Within ML-DFT (r2SCAN), a neutral vacant O site (Vac_O) in CaCu2O4 in I41/a (O-rich) is found to have an energy of formation of 2.1 eV.

Within ML-DFT (r2SCAN), the Rh2Si/AlGaN2(10-10) metal-semiconductor junction is found to have a γ_int of 1.9 J/m2.

Within ML-DFT (r2SCAN), LaPd deposited on a-ZrO2 (remark: a learned potential made the glass; this method failed a lab check) is found to have an effective workfunction Φ_eff of 3.6 eV.

Within ML-DFT (r2SCAN), a (111)-oriented Ni3Sb surface in Pm-3m is found to have a *H2O adsorption energy ΔE from r2SCAN of -0.5 eV.

Within ML-r²SCAN+rVV10, a (0001)-oriented Y2OsI2 surface in R-3m is found to have a γ_surf of 0.1 J/m2.

tetragonal MoO2(001) on a cubic C(100) substrate was studied in ML-r²SCAN+rVV10 with HSE06 band edges (remark: this method failed a lab check), where its n-type Schottky barrier equals 4.5 eV.

Within ML-hybrid DFT (HSE06), CdZr2TiTe6 in R3 is found to have an estimated VBM–CBM gap of 0.2 eV.

Within ML-DFT (r2SCAN), TaNb2Rh9 in Pmmn is found to have an estimated VBM–CBM gap of 0.0 eV.